Surrogate-model predictions for materials that may not exist (not first-principles results).

Ba<sub>3</sub>Sr<sub>3</sub>La<sub>4</sub>Sb<sub>6</sub> (I4/mmm) by ML-HSE -> predicted energy band gap 0.00 eV
Co(0001)/B<sub>2</sub>O<sub>3</sub>(01−11) (trigonal boria structure) stack by ML-r2SCAN+rVV10 (remark: this method failed a lab check) -> reversible work per unit area to separate the interface into two free surfaces 0.52 J m-2
R-3m Ti8C5(01-12) on P21/c NdS2(100) by ML-r2SCAN+rVV10 with HSE06 band edges (remark: this method failed a lab check; 4f levels left out) -> Schottky barrier Φ<sub>n</sub> -0.44 eV
amorphous Hf63Al17Nb14La6 oxide by ML-r2SCAN+rVV10 (remark: a learned potential made the glass) -> density 7.70 g/cc
V<sub>2</sub>C/InAlAs<sub>2</sub>(001) stack by ML-r²SCAN -> specific interfacial energy 1.42 J m-2
ZnGdMgTaO<sub>6</sub> (P2<sub>1</sub>), (001) surface by ML-r²SCAN -> ionisation energy 6.01 eV
ZrBi on GaN(000-1) by ML-r²SCAN -> specific interfacial energy 0.41 J m-2
Si-Ta-O-N glass (cation ratio Si:Ta = 91:9, N/(N+O) = 0.4) by ML-HSE (remark: a learned potential made the glass) -> predicted band gap including tail states 3.43 eV
Ba3BAsSe7 (Pnma), (102) surface, from the bulk band edges by ML-r2SCAN+rVV10 -> ionisation energy 4.93 eV
ZnC (P4/mmm) by ML-r²SCAN -> average linear thermal expansivity at T = 300 K 13.6 ppm/°C
NaClO4 (Pnma) by ML-r²SCAN -> effective mass of a hole (m*<sub>h</sub>) 7.4 mₑ
KGa<sub>9</sub>Zn<sub>2</sub> (Cmme), (010) surface by ML-r²SCAN -> work function Φ 3.65 eV
AgPtTe<sub>4</sub> (C2/m) by ML-r²SCAN -> formation energy per atom -0.20 eV per atom
RbBe2LaAl6V2O18 (R-3m) by ML-r²SCAN -> bulk modulus B 87 GPa
ZrMo<sub>7</sub> (P4/mmm), (001) surface by ML-r²SCAN -> surface energy σ 3.00 J m-2
Lu-Zr-O-N glass (cation ratio Lu:Zr = 86:14, N/(N+O) = 0.66) by ML-r2SCAN with HSE06's shift (remark: a learned potential made the glass; this method failed a lab check) -> predicted Tauc gap 2.86 eV